Estimated by a model fitted to DFT

crystal	method	remark	work of separation [J/m²]
NbB2(0001) [P6/mmm]/RuO2(100) [P42/mnm] interface	ML-r2SCAN+rVV10	-	4.92
Ni(100) [Fm-3m]/CdTe(100) [F-43m] interface	ML-r2SCAN+rVV10	this method failed a lab check: work of separation	2.03
NiSi2(110) (fluorite type) covered by CuZn(110)	ML-r2SCAN+rVV10	this method has passed no lab check, and failed one on pairs that react	2.68
B13C2(01-12) [R-3m]/WC(11-20) [P-6m2] interface	ML-r2SCAN+rVV10	-	5.3
P312 SrGeTeO6(11-22) on Fm-3m GeTe(111)	ML-r2SCAN+rVV10	-	1.17
Ca-terminated CaSnO3(010) (orthorhombic perovskite type) covered by Sr(001)	ML-r2SCAN+rVV10	this method failed a lab check: a work of adhesion's change between two substrates	1.1
I4/mmm TaNi2(001) on Fm-3m Cu(100)	ML-r2SCAN+rVV10	-	3.79
V3Ge(111) [Pm-3n]/InSe(0001) [P63/mmc] interface	ML-r2SCAN+rVV10	this method failed a lab check: work of separation	2.05
Ho(0001) [P63/mmc]/Mo2N(001) [I41/amd] interface	ML-r2SCAN+rVV10	-	3.48
ScAlN2(010) [Pmc21] [wurtzite (10-10)]/CdCl2(0001) [R-3m] interface	ML-r2SCAN+rVV10	-	0.57
ZnPtF6(01-12) [R-3]/MgF2(110) [P42/mnm] interface	ML-r2SCAN+rVV10	-	0.43
I41/amd Sn(100) on Pm-3m YB6(110)	ML-r2SCAN+rVV10	-	1.39